crystal, theory, remark, formation energy [eV/atom]
a-ZnO-Ga2O3-SiO2 (molar ratio 66.7:14.9:18.4), ML-r²SCAN+rVV10, a learned potential made the glass, -1.98
amorphous Mo32Zr35B33, ML-r²SCAN, a learned potential made the glass, -0.20
a-TiO2-Ga2O3 (molar ratio 74.2:25.8), ML-r²SCAN+rVV10, a learned potential made the glass, -2.82
amorphous Sb24Ge17Te43Se16, ML-r²SCAN+rVV10, a learned potential made the glass, -0.02
amorphous Zr26S32Se32Te10, ML-r²SCAN+rVV10, a learned potential made the glass, -1.00
amorphous Al81Zr16Ir3 oxide, ML-r²SCAN+rVV10, a learned potential made the glass, -3.26
a-ZrO2-Sc2O3-Ta2O5-TiO2 (molar ratio 57:16.5:10.1:16.5), ML-r²SCAN+rVV10, a learned potential made the glass, -3.55
amorphous Si55B26Na11Zr8 oxide, ML-r²SCAN+rVV10, a learned potential made the glass, -2.87
Fe72Co15Ta13 metallic glass, ML-r²SCAN, a learned potential made the glass, 0.10
a-Co51Si30P19, ML-r²SCAN, a learned potential made the glass, -0.26
amorphous Ti54Fe34B12, ML-r²SCAN, a learned potential made the glass, -0.06
a-Te30Si29As25Se16, ML-r²SCAN+rVV10, a learned potential made the glass, -0.04